Estimates, from a fitted model

Columns: ML-estimated band-gap energy [electronvolts]; ML-estimated thermal conductivity [W/(m K)]; ML-estimated indentation hardness [GPa]; ML-estimated heat of formation [eV/atom]; ML-estimated bulk modulus B [GPa]
Gd2CoGeO6, 3.07, 2.97, 9.6, -2.8, 170
BaSrSiSe4, 3.18, 0.79, 2.12, -1.7, 32
BaGd1.9Dy0.1SnS6 (space group R3, rhombohedral), 1.81, 0.77, 2.90, -1.8, 62
K2SrAs2O7, 4.93, 1.65, 2.45, -2.2, 45
Ca6Dy2Y2Rh2O15, 2.59, 1.66, 8.3, -3.1, 130
Ba3Li6Ag2Ge3Se13, 2.12, 0.77, 2.72, -1.2, 37
Al0.5In0.5N, 2.86, 27.5, 11.7, -0.8, 170
LaS0.97Se0.03BO2 (space group Cmc21, orthorhombic), 3.68, 2.55, 4.58, -2.9, 61
K2InAgP2, 1.29, 1.32, 2.28, -0.45, 30
CaSbNO2, 2.77, 3.18, 4.23, -1.7, 58
Si2Ag3P3O10, 4.45, 1.19, 5.9, -2.1, 58
MoOSe, 1.44, 20.6, 6.2, -1.3, 68
Cd0.53Ba0.47O, 2.83, 2.53, 4.24, -2.1, 90
TbZnP5Se6S, 1.88, 1.15, 2.33, -0.61, 33
Sn0.08Si0.92Te2 (space group I-42d), 1.33, 1.68, 1.96, -0.17, 19
Ba2CuAg2Se2O2, 1.19, 1.04, 2.25, -1.5, 59
Mg2Os2O7, 0.16, 7.3, 11.0, -1.8, 180
H5Br8, 3.44, 1.40, 0.50, -0.28, 7.2
Zr0.96Ge0.04Se2 (space group P63/mmc), 1.04, 4.73, 1.76, -1.5, 36
BaH4SO6, 7.34, 1.08, 1.13, -1.8, 34
Cs2Ge(PSe3)2, 1.88, 0.63, 1.06, -0.65, 14
NiSrZnAs2O8, 3.64, 2.13, 4.86, -1.9, 76
KTa2InSn2O11, 3.85, 2.59, 7.7, -2.4, 120
CsMg0.25YCd0.75Se3, 2.53, 0.80, 1.65, -1.6, 27